A fitted model's guesses for real and hypothetical materials (not simulated directly):

Calculations on Sr and Bi on each other's sites in orthorhombic Bi$_{2}$SrO$_{4}$ (Cmce, no. 64) (charge: 0) with ML-r2SCAN meta-GGA yield a swap energy ΔE$_{swap}$ for two nearby atoms of 1.0 eV. With ML-r2SCAN meta-GGA, we obtain for Ga and Al on each other's sites in cubic AlGa$_{3}$N$_{4}$ (P$\bar{4}$3m, no. 215) (charge: 0) a swap energy ΔE$_{swap}$ for two nearby atoms of 0.0 eV. With ML-r2SCAN meta-GGA, we obtain for Ca and Ni on each other's sites in orthorhombic Ca$_{2}$Ni$_{2}$Cu (Immm, no. 71) (charge: 0) a swap energy ΔE$_{swap}$ for two nearby atoms of 2.4 eV. With ML-r2SCAN+U, we obtain for Co and N on each other's sites in CoNF6 (R-3) (charge: 0) a swap energy ΔE$_{swap}$ for two nearby atoms of 2.7 eV.